Estimated by a model fitted to DFT

Compound	Theory	Remark	Ideal work of separation (W_sep) [J m⁻²]
hexagonal VB2(10-12) on monoclinic HfS3(001)	ML-r2SCAN+rVV10	this method failed a lab check: work of separation	1.86
B20 PdGa(100) on tetragonal Ta2Si(101)	ML-r2SCAN+rVV10	-	3.15
orthorhombic YSi(111) on trigonal MgBe2N2(10-11)	ML-r2SCAN+rVV10	this method failed a lab check: work of separation	0.8
rhombohedral MoS2(0001) on cubic GeTe(100)	ML-r2SCAN+rVV10	-	0.33
TaN(11-20) (P-6m2) on trigonal Ce2N2Se(01-11)	ML-r2SCAN+rVV10	this method failed a lab check: work of separation	2.2
CsCl-type NdHg(110) on fluorite CaF2(111)	ML-r2SCAN+rVV10	this method failed a lab check: work of separation	0.49
cubic NiMnSb(110) on monoclinic Cu2GeS3(010)	ML-r2SCAN+rVV10	this method failed a lab check: work of separation	1.42
cubic InAs(111)A on paraelectric BaAl2O4(0001)	ML-r2SCAN+rVV10	-	0.95
P4/mmm FePt(100) on P63/mmc NiAs(10-11)	ML-r2SCAN+rVV10	-	3.47
rhombohedral LiPb(11-20) on fcc Al(111)	ML-r2SCAN+rVV10	-	1.09
cubic GeTe(110) on rhombohedral RbSmS2(10-14)	ML-r2SCAN+rVV10	-	0.45
monoclinic Sr2Ru3O10(10-1) on cubic CoSi2(110)	ML-r2SCAN+rVV10	-	3.37